## NSZr2 (P-3m1)
ML-r2SCAN results
enthalpy of formation: -1.73 eV per atom

## C2Cl2Zr3 (R-3m)
ML-r2SCAN results
enthalpy of formation: -1.56 eV per atom

## TbRhZn (Pnma)
ML-r2SCAN results
enthalpy of formation: -0.78 eV per atom

## CrPo5Sr3 (P6_3/mcm)
ML-r2SCAN results
enthalpy of formation: -1.13 eV per atom

## CoGa14Ni14Sb9 (C2/m)
ML-r2SCAN results
enthalpy of formation: -0.26 eV per atom

## CuC10N4H4S4I2 (P-1)
ML-r2SCAN+rVV10 results
enthalpy of formation: 0.18 eV per atom

## Cl5Cs2NbS (I4mm)
ML-r2SCAN+rVV10 results
enthalpy of formation: -1.93 eV per atom

## AsGa3S2Se (C2/m)
ML-r2SCAN+rVV10 results
enthalpy of formation: -0.63 eV per atom

## Ba2CdCuO2Se2 (Cmc2_1)
ML-r2SCAN results
enthalpy of formation: -1.71 eV per atom

## Al2La2Y (Immm)
ML-r2SCAN results
enthalpy of formation: -0.34 eV per atom

## B5Ni12Si (Immm)
ML-r2SCAN results
enthalpy of formation: -0.30 eV per atom

## CaHfLa2O6 (R-3)
ML-LDA results
enthalpy of formation: -3.66 eV per atom